At the ML-r2SCAN+U and HSE06 level, tetragonal Co2MnO4 (P4_122, No. 91) shows a clamped-ion dielectric permittivity ε(∞) of 5.5.

According to ML-r2SCAN, orthorhombic Ag3CuO2 (Ibam, No. 72) has an ε_elec from r2SCAN of 8.

According to ML-HSEsol, tetragonal KNaAgPS4 (I-4, No. 82) has a clamped-ion dielectric permittivity ε(∞) of 4.2.

According to ML-PBEsol+U, on the structure from r2SCAN+U, orthorhombic FeTi6SbO16 (Pmmm, No. 47) has a clamped-ion dielectric permittivity ε(∞) of 7.4.

At the ML-HSE06 level, K2PbZnO4 (P2/m) shows a clamped-ion dielectric permittivity ε(∞) of 3.9.

According to ML-r2SCAN, triclinic BiAs3O6 (P-1, No. 2) has a clamped-ion dielectric permittivity ε(∞) of 4.1.

At the ML-r2SCAN+U and HSE06 level, rhombohedral Ba3Fe2(SeO3)6 (R-3c, No. 167) shows a clamped-ion dielectric permittivity ε(∞) of 3.4.

According to ML-r2SCAN, Ca4ZnTe5 (I-4) has an ε_elec from r2SCAN of 4.5.

According to ML-r2SCAN+U and HSE06, triclinic Ba3CaCo2O8 (P-1, No. 2) has a clamped-ion dielectric permittivity ε(∞) of 4.1.

At the ML-r2SCANh level, orthorhombic Gd2TeO6 (Cmce, No. 64) shows a clamped-ion dielectric permittivity ε(∞) of 3.9.

According to ML-r2SCAN and r2SCAN+rVV10, cubic Ag3NbTe4 (P-43m, No. 215) has a clamped-ion dielectric permittivity ε(∞) of 7.3.

At the ML-r2SCAN level, orthorhombic RbLiMg2W3O12 (Pmn2_1, No. 31) shows a clamped-ion dielectric permittivity ε(∞) of 3.0.

According to ML-HSE06, on the structure from r2SCAN, triclinic C14H15NO6 (P-1, No. 2) has a high-frequency dielectric constant (HSE06) of 2.8.

At the ML-HSE06 level, tetragonal Zn3Ni13O16 (P4/mmm, No. 123) shows a clamped-ion dielectric permittivity ε(∞) of 4.8.

At the ML-r2SCAN level, orthorhombic Zn8Mo3W3O23 (Pmmm, No. 47) shows a clamped-ion dielectric permittivity ε(∞) of 5.8.

At the ML-HSE06 level, trirutile-type MgTa2O6 shows a clamped-ion dielectric permittivity ε(∞) of 4.3.